Surrogate-model predictions

a tetragonal NbAs (101)/pyrite-type PtAs₂ (110) stack was studied in surrogate r2SCAN+rVV10 (remark: this method failed a lab check: work of separation), where its separation work equals 2.5 J m⁻². Within surrogate r2SCAN+rVV10, I-4 ZnAl2Se4(001) on I41/amd TiO2(112) is found to have a separation work of 1 J m⁻². I4/mcm Fe2B(001) on Pm-3n Nb3Te(100) was studied in surrogate r2SCAN+rVV10, where its separation work equals 4.4 J m⁻². Within surrogate r2SCAN+rVV10, a B2 TbZn (111)/face-centered cubic Rh (100) stack is found to have a separation work of 4.5 J m⁻².